Learned estimates of DFT results (not calculations)

ML-r2SCAN+rVV10 predicts that the Mn3Te4 bilayer (remark: this method failed a lab check) has a work of separation of 0.505 J/m². ML-HSE06 predicts that V6Ag7Al in C2/m has an estimated band gap of 0.00 eV. ML-r2SCAN gives NbCu5Mo12Ta6Si24 in No. 25 a bulk modulus of 217 GPa. ML-r2SCAN+rVV10 gives t-HfO2(001) with a Ho(10-10) overlayer (remark: this method failed a lab check) a work of separation of 2.28 J/m². an ML model of a dielectric-dependent hybrid with spin–orbit coupling gives the β-In0.25Ga1.75O3/β-Al0.25Lu0.5Ga1.25O3 heterojunction (substrate: β-Al1.25In0.25Ga0.5O3(010)) (remark: this method failed a lab check) an electron barrier from the first layer into the second of 0.91 eV. ML-r2SCAN gives non-crystalline Sc16.6Si11.6Ti7.9O63.9 (remark: a learned potential made the glass) a formation energy of -3.25 eV/atom. ML-r2SCAN+rVV10 predicts that NiAl(110) on B-terminated aluminium diboride-structured HfB2(0001) (remark: this method failed a lab check) has a work of separation of 4.06 J/m². ML-r2SCAN predicts that the Ca3Pt/SiO2 interface (remark: a learned potential made the glass; this method failed a lab check) has an effective work function of 2.96 eV. ML-r2SCAN+rVV10 gives amorphous Sn61Si31P8 oxide (remark: a learned potential made the glass) a Young's modulus of 86 GPa. ML-r2SCAN gives non-crystalline Ti13.8Si13.8Mg8.7O63.8 (remark: a learned potential made the glass) an estimated gap with tail states of 3.07 eV. ML-r2SCAN gives a-ZrAuCu (atomic ratio Zr:Au:Cu = 68:22:10) (remark: a learned potential made the glass; the modulus is about 15% above a fully relaxed glass's) a Young's modulus of 74 GPa. ML-r2SCAN with HSE06 band edges gives O_N in NbMg2LaN4 in No. 31 (remark: further charges may be stable) a transition level above valence band (+1/0) of 3.08 eV. ML-r2SCAN predicts that the Ir3Sc/ZrO2 interface, interfacial oxygen 7 nm⁻² (remark: a learned potential made the glass; this method failed a lab check) has an effective work function of 4.75 eV. ML-r2SCAN+rVV10 predicts that non-crystalline Al20.3Si12.4Y4.9O62.5 (remark: a learned potential made the glass) has a density of 3.14 g/cm³. ML-r2SCAN+D3 gives non-crystalline GeAsSe (atomic ratio Ge:As:Se = 38:8:54) (remark: a learned potential made the glass) a formation energy of -0.13 eV/atom. ML-r2SCAN with HSE06 band edges gives the interface between BaSi6 and β-Ga2O3(-201) (remark: this method failed a lab check) an electron barrier of -0.38 eV.